Estimated by a model fitted to DFT

Within ML-HSE, N on O's site next to a vacancy of O in monoclinic HfO2 (space group P21/c) (remark: shallow levels aren't counted) is found to have a transition level above valence band (-1/-2) of 5.57 eV.

Within ML-HSE, a nearest-neighbor Zr_Al–Li_Al pair in alpha-aluminum(III) oxide (remark: shallow levels aren't counted) is found to have a transition level above valence band (-1/-2) of 7.14 eV.

A nearest-neighbor O_i–S_O pair in zircon-type hafnium(IV) silicate was studied in ML-HSE (remark: shallow levels aren't counted), where its transition level above valence band (0/-2) equals 3.74 eV.

Within ML-estimated HSE, Ca on Zn's site next to interstitial H in zinc-blende ZnS (space group F-43m) (remark: shallow levels aren't counted) is found to have a transition level above valence band (+1/-1) of 2.22 eV.

A nearest-neighbor Ta_B–Ge_B pair in h-boron nitride (space group No. 194) was studied in surrogate HSE (remark: shallow levels aren't counted), where its transition level above valence band (-1/-2) equals 5.48 eV.

A nearest-neighbor Fe_i–Si_Al pair in aluminium nitride (AlN) was studied in ML-predicted HSE (remark: shallow levels aren't counted), where its transition level above valence band (+2/+1) equals 2.71 eV.

Within surrogate HSE, a nearest-neighbor Mg_In–Ca_In pair in indium monophosphide (InP) (remark: shallow levels aren't counted) is found to have a transition level above valence band (0/-1) of 0.05 eV.

Within ML-predicted HSE, a nearest-neighbor Li_i–Sb_Ge pair in germanium (Ge) (remark: shallow levels aren't counted) is found to have a transition level above valence band (+2/0) of 0.64 eV.

Within surrogate HSE, a nearest-neighbor Cu_Zn–Ca_Zn pair in zinc monoxide (ZnO) (remark: shallow levels aren't counted) is found to have a transition level above valence band (+1/0) of 0.2 eV.

A nearest-neighbor Cr_i–Al_La pair in A-lanthanum sesquioxide was studied in estimated HSE (remark: shallow levels aren't counted), where its transition level above valence band (-1/-2) equals 4.91 eV.

Within ML-estimated HSE, a complex of vanadium in an interstitial position and substitutional Mg in diamond (carbon) (remark: shallow levels aren't counted) is found to have a transition level above valence band (+1/0) of 2.14 eV.

Within ML-HSE, a nearest-neighbor Sc_In–C_O pair in bixbyite diindium trioxide (space group No. 206) (remark: shallow levels aren't counted) is found to have a transition level above valence band (+6/+4) of 1.49 eV.

B on C's site next to Ga on C's site in 4H-SiC (space group P63mc) was studied in surrogate HSE (remark: shallow levels aren't counted), where its transition level above valence band (+1/0) equals 0.57 eV.

Within surrogate HSE, a nearest-neighbor Li_i–Li_Si pair in quartz (silicon(IV) oxide) (space group No. 154) (remark: shallow levels aren't counted) is found to have a transition level above valence band (+2/+1) of 0.35 eV.

Within ML-HSE, F on N's site next to Zr on Ga's site in wurtzite GaN (space group P63mc) (remark: shallow levels aren't counted) is found to have a transition level above valence band (+3/+1) of 1.89 eV.

Within ML-predicted HSE, a nearest-neighbor Mn_i–Fe_i pair in elemental silicon (Si) (remark: shallow levels aren't counted) is found to have a transition level above valence band (+2/+1) of 0.34 eV.

A nearest-neighbor V_S–F_S pair in tungstenite (tungsten(IV) sulfide) (space group No. 194) was studied in surrogate HSE (remark: shallow levels aren't counted), where its transition level above valence band (0/-1) equals 1.08 eV.

Within ML-predicted HSE, S on O's site next to a vacancy of Zr in ZrSiO4 (space group I41/amd) (remark: shallow levels aren't counted) is found to have a transition level above valence band (-1/-2) of 2.48 eV.

A nearest-neighbor C_As–Ag_Ga pair in gallium monoarsenide (GaAs) was studied in ML-HSE (remark: shallow levels aren't counted), where its transition level above valence band (-1/-2) equals 0.47 eV.

Within surrogate HSE, a nearest-neighbor Sb_Mo–P_S pair in 2H-moly disulfide (space group No. 194) (remark: shallow levels aren't counted) is found to have a transition level above valence band (0/-1) of 0.16 eV.

A nearest-neighbor Na_i–N_O pair in cubic scandium sesquioxide was studied in ML-HSE (remark: shallow levels aren't counted), where its transition level above valence band (+2/+1) equals 1.64 eV.

A nearest-neighbor Ta_Zr–P_Zr pair in monoclinic ordered Hf0.5Zr0.5O2 (space group No. 7) (an ordered alloy) was studied in ML-HSE (remark: shallow levels aren't counted), where its transition level above valence band (-2/-3) equals 4.99 eV.

Within ML-HSE, interstitial H next to interstitial Li in beta-Ga2O3 (space group C2/m) (remark: shallow levels aren't counted) is found to have a transition level above valence band (+2/0) of 4.06 eV.

A complex of vanadium in an interstitial position and C in an interstitial position in β-trisilicon tetranitride (space group No. 176) was studied in ML-predicted HSE (remark: shallow levels aren't counted), where its transition level above valence band (+1/0) equals 2.57 eV.